Estimated by a model fitted to DFT

4H-SiC (space group P63mc), single B atom replacing Si next to substitutional N on the Si site by ML-HSE06 (remark: shallow levels aren't counted) -> E(0/-1) − E_VBM 2.42 eV
HfO2 (space group P21/c), Fe migration by the interstitial mechanism, monoclinic, charge +1 by surrogate r2SCAN -> migration energy 2.91 eV
wurtzite AlN, first-neighbour pair formed by C substituting for N and one Fe atom in place of a host Al atom by surrogate HSE06 -> binding energy (positive if they attract) (C_N(-1) + Fe_Al(0) → C_N–Fe_Al(-1)) 0.36 eV
c-Si, Zn atom occupying a Si site paired with interstitial Be by ML-HSE06 -> Fermi-level-dependent binding energy at the conduction band's bottom 1.05 eV
rhombohedral LaAlO3 (space group R-3c), 1NN complex of a single Na atom replacing Al with one Be atom in an interstitial position by ML-estimated HSE06 -> binding energy for all-neutral constituents 8.76 eV
wurtzite GaN (space group P63mc), nearest-neighbor pair of Re substituting for Ga and Fe in place of one Ga atom by ML-predicted HSE06 (remark: shallow levels aren't counted) -> +3/+2 charge-state transition energy above the VBM 0.71 eV
rutile TiO2, K_Ti-C_i pair by ML-estimated HSE06 -> binding energy of the pair in charge state +3 0.74 eV
α-Al2O3 (space group R-3c), complex of a beryllium atom occupying an aluminum site and a fluorine interstitial by ML-HSE06 -> energy released by the reaction Be_Al(-1) + F_i(0) → Be_Al–F_i(-1) 0.62 eV
wurtzite ZnO (space group P63mc), complex of the Cr_i defect and Si on the Zn sublattice at nearest-neighbour separation by ML-estimated HSE06 (remark: shallow levels aren't counted) -> energy of the +5/+4 transition above the valence band top 0.06 eV
HfZrO4 (space group Pc), Se atom occupying an O site paired with a W_Hf substitution, an ordered alloy by surrogate HSE06 (remark: shallow levels aren't counted) -> transition level above valence band (-3/-4) 5.32 eV
diamond-cubic Ge (space group Fd-3m), N-on-Ge substitution adjacent to Bi occupying one Ge site by ML-estimated HSE06 -> binding energy of the 0 complex 1.32 eV
zinc-blende InP (space group F-43m), substitutional Zn on the In site with a single Ni interstitial as its nearest neighbour by surrogate HSE06 (remark: shallow levels aren't counted) -> transition level below conduction band (0/-1) 0.55 eV
zinc-blende SiGe, substitutional Au on the Si site and a single C interstitial side by side, an ordered alloy by ML-estimated HSE06 (remark: shallow levels aren't counted) -> E_C − ε(0/-1) 0.74 eV
GaSb (space group F-43m), Ni migration by the vacancy mechanism, zinc-blende, on Ga's site, paired with a vacancy of Ga, charge 0 by ML-estimated HSE06 -> energy barrier for diffusion (excluding formation) 1.49 eV
wurtzite BeO, 1NN complex of Te substituting for O with the S_O substitutional defect by ML-HSE06 -> binding energy (attraction positive) for S_O(+1) + Te_O(+2) → S_O–Te_O(+3) 0.56 eV
zinc-blende ZnSe, complex of one Si atom in place of a host Zn atom and N substituting for Se at nearest-neighbour separation by estimated HSE06 -> binding energy when E_F lies at mid-gap 1.34 eV
bulk hexagonal BN, Ti on B's site next to interstitial K by estimated HSE06 -> binding energy of the complex formed via Ti_B(-1) + K_i(+1) → Ti_B–K_i(0) 2.24 eV
beta-Si3N4, Mg_Si-Se_N complex by ML-predicted HSE06 -> complex binding energy with E_F at the valence band's top 1.49 eV
rock-salt MgO, Cl_i-Mn_i pair by surrogate HSE06 (remark: shallow levels aren't counted) -> transition level above valence band (+2/+1) 3.02 eV
hexagonal La2O3, nearest-neighbor pair of an extra, interstitial F atom and a Li atom occupying a La site by ML-predicted HSE06 -> binding energy (positive if they attract) (Fermi level at the conduction band's bottom) 0.14 eV
β-Ga2O3 (space group C2/m), Zn occupying one Ga site as a nearest neighbour of the Sb_Ga substitutional defect by surrogate HSE06 (remark: shallow levels aren't counted) -> +2/+1 ionization level above the VBM 0.29 eV
cubic Y2O3 (space group Ia-3), Be_i interstitial beside an Al_Y substitution by ML-HSE06 -> binding energy in the neutral charge state 0.74 eV
m-ZrO2, complex of substitutional In on the Zr sublattice and a Mn_i interstitial by ML-estimated HSE06 (remark: shallow levels aren't counted) -> energy of the +3/+2 transition above the valence band top 1.52 eV
rutile SnO2 (space group P42/mnm), substitutional N on the O site adjacent to Ti on the Sn sublattice by ML-estimated HSE06 -> binding energy at E_F = mid-gap -0.06 eV